Si0.0625Ge0.84375Sn0.09375–Si heterointerface, coherently strained to (110)-oriented Ge | ML-HSE06 + spin-orbit coupling (remark: this method failed a lab check) | barrier height for electrons going from Si0.0625Ge0.84375Sn0.09375 to Si: -0.34 eV
RbZnAuS2 [Cccm], neutral Zn vacancy, Zn-rich | ML-r2SCAN+rVV10 | energy of formation: 3.08 eV